Estimated by a model fitted to DFT

Calculations on cubic CoSi(111) deposited on cubic YIr₂(111) with estimated r2SCAN+rVV10 yield a work of separation per unit area of 3.63 J m-2.

Calculations on CsCl-type ErMg(100) deposited on hexagonal Pt₂Si₃(10-10) with estimated r2SCAN+rVV10 yield a work of separation per unit area of 3.25 J m-2.

With estimated r2SCAN+rVV10, we obtain for cubic MgSe(100) deposited on cubic CsPbBr₃(110) a work of separation per unit area of 0.23 J m-2.

Calculations on face-centered cubic Pd(100) deposited on monoclinic Ni₃Sn₄(100) with estimated r2SCAN+rVV10 yield a work of separation per unit area of 3.49 J m-2.

With estimated r2SCAN+rVV10, we obtain for face-centered cubic Pd(110) deposited on TiAl3-type NbGa₃(101) a work of separation per unit area of 4.31 J m-2.

Calculations on hexagonal Pt₂Ge(10-10) deposited on cubic CsPbF₃(100) with estimated r2SCAN+rVV10 (remark: this method failed a lab check: work of separation) yield a work of separation per unit area of 0.69 J m-2.

With estimated r2SCAN+rVV10, we obtain for α-Co₂Si(100) deposited on hexagonal Pd₂Ge(10-10) a work of separation per unit area of 4.53 J m-2.

With estimated r2SCAN+rVV10, we obtain for tetragonal InGaSb₂(100) [zincblende (110)] deposited on t-HfO₂(001) a work of separation per unit area of 0.33 J m-2.

Calculations on orthorhombic CoGe₂(110) deposited on orthorhombic NbB(010) with estimated r2SCAN+rVV10 yield a work of separation per unit area of 4.45 J m-2.

With estimated r2SCAN+rVV10, we obtain for orthorhombic Cu₂SnTe₃(101) deposited on fluorite-type DyH₂(111) a work of separation per unit area of 1.27 J m-2.

With estimated r2SCAN+rVV10, we obtain for I4/mmm Y2BiO2(001) on Fm-3m Co(111) a work of separation per unit area of 2.73 J m-2.

With estimated r2SCAN+rVV10, we obtain for P63/mmc Zr(10-11) on P-3m1 Ag2F(01-11) a work of separation per unit area of 3.44 J m-2.

With estimated r2SCAN+rVV10, we obtain for trigonal V₆C₅(0001) deposited on TaN(11-20) (P-6m2) a work of separation per unit area of 4.42 J m-2.

With estimated r2SCAN+rVV10, we obtain for rhombohedral Ni₃S₂(21-31) deposited on α-W(111) a work of separation per unit area of 3.59 J m-2.

Calculations on cubic Laves phase MgCu₂(100) deposited on orthorhombic TiSi(210) with estimated r2SCAN+rVV10 yield a work of separation per unit area of 2.67 J m-2.

Calculations on Re(0001) on MoN(0001) (δ-MoN structure) with estimated r2SCAN+rVV10 (remark: this method has passed no lab check, and failed one on pairs that react) yield an interface separation energy of 4.11 J m-2.

With estimated r2SCAN+rVV10, we obtain for P63/mcm Mn5Ge3(10-10) on P4/mmm NbIr(101) a work of separation per unit area of 3.46 J m-2.

With estimated r2SCAN+rVV10, we obtain for I-42d CuInTe2(001) on P42/mnm MgF2(100) a work of separation per unit area of 0.26 J m-2.

Calculations on tetragonal MnAl(001) deposited on trigonal Ta₂C(01-11) with estimated r2SCAN+rVV10 yield a work of separation per unit area of 3.95 J m-2.

With estimated r2SCAN+rVV10, we obtain for P6/mmm ThNi2(0001) on P63mc CdS(0001)A (remark: this method failed a lab check: work of separation) a work of separation per unit area of 2.12 J m-2.

Calculations on Ccce AuSn4(010) on Pm-3m SrTl(100) with estimated r2SCAN+rVV10 yield a work of separation per unit area of 1.62 J m-2.

Calculations on tetragonal NbP(103) deposited on trigonal PtSe₂(0001) with estimated r2SCAN+rVV10 yield a work of separation per unit area of 0.59 J m-2.

With estimated r2SCAN+rVV10, we obtain for tetragonal TiGa₃(101) deposited on hexagonal Ti₂GaC(0001) a work of separation per unit area of 3.76 J m-2.

With estimated r2SCAN+rVV10, we obtain for orthorhombic MoP₂(010) deposited on orthorhombic ScGe(001) a work of separation per unit area of 1.7 J m-2.

Calculations on α-W(100) deposited on rhombohedral SrZrN₂(10-14) with estimated r2SCAN+rVV10 (remark: this method failed a lab check: work of separation) yield a work of separation per unit area of 2.33 J m-2.

With estimated r2SCAN+rVV10, we obtain for tetragonal Cu₂S(100) deposited on orthorhombic ZrGeTe₄(010) a work of separation per unit area of 0.68 J m-2.

With estimated r2SCAN+rVV10, we obtain for Fddd Sc2Se3(001) on Imma Ca3GeO(121) a work of separation per unit area of 0.96 J m-2.

With estimated r2SCAN+rVV10, we obtain for tetragonal ZrAl₃(001) deposited on cubic KMgF₃(110) (remark: this method failed a lab check: work of separation) a work of separation per unit area of 0.75 J m-2.

With estimated r2SCAN+rVV10, we obtain for Pm-3m HoMg(110) on P-3m1 MgI2(0001) (remark: this method failed a lab check: work of separation) a work of separation per unit area of 0.4 J m-2.

Calculations on TaN(10-11) (P-62m) deposited on hexagonal close-packed Lu(0001) with estimated r2SCAN+rVV10 yield a work of separation per unit area of 3.83 J m-2.

Calculations on ε-Ni₃N(11-21) deposited on cubic Cu₃Au(110) with estimated r2SCAN+rVV10 yield a work of separation per unit area of 3.24 J m-2.

With estimated r2SCAN+rVV10, we obtain for Pbcn W2C(010) on Fm-3m Li2Te(111) (remark: this method failed a lab check: work of separation) a work of separation per unit area of 1.51 J m-2.